{"formula": "Ta0.85Bi0.11Si0.04O2.37 glass", "xc": "ML-r²SCAN with HSE06's shift", "remark": "a learned potential made the glass; this method failed a lab check", "predicted Tauc gap [eV]": 4.55}
{"formula": "Zr5Sc12Y", "sg": "C2/m, monoclinic", "case": "interstitial zirconium (Zr_i) diffusion, path: the easiest", "xc": "ML-r²SCAN on a learned potential's paths", "migration barrier [eV]": 0.56}
{"formula": "La0.58C0.3H0.12 glass (2.525 g/cc)", "xc": "ML-r²SCAN+rVV10", "remark": "a learned potential made the glass", "Young's modulus [GPa]": 62}
{"formula": "ZnCaSrSbP", "sg": "P-1, triclinic", "case": "calculated at 300 K", "xc": "ML-r²SCAN+rVV10", "isotopically pure lattice thermal conductivity [W/(m K)]": 1.86}
{"formula": "ScPdSb(110)/PbTe(110) heterointerface", "xc": "ML-r²SCAN+rVV10 with HSE06 band edges", "valence offset (film less substrate) [eV]": 0.99}
{"formula": "Al0.45S0.43Ge0.12 glass", "xc": "ML-r²SCAN+rVV10", "remark": "a learned potential made the glass", "Young's modulus [GPa]": 65}
{"formula": "In0.6875Al0.3125As/GaAs0.0625Sb0.9375 on GaSb(001)", "xc": "ML-HSE06 with spin–orbit coupling", "remark": "this method failed a lab check", "hole barrier from the first layer into the second [eV]": -0.62}
{"formula": "Ti7ZrZn16O32 (001)", "sg": "C2/m, monoclinic", "xc": "ML-r2SCAN meta-GGA", "surface energy [J/m²]": 1.02}